K2LiAlH6 in Fm-3m, (100) surface / ML-r²SCAN / surface energy per unit area: 0.42 J/m²
Ba1 Ir2 Zn1(10-11) slab in R-3m / ML-r²SCAN / surface energy per unit area: 1.14 J/m²
B4 Mg1 Nb1(013) slab in Immm / ML-PBEsol / surface energy per unit area: 2.85 J/m²
Ac2 F1 Hg1 O3(110) slab in Pnma / ML-r²SCAN / surface energy per unit area: 0.57 J/m²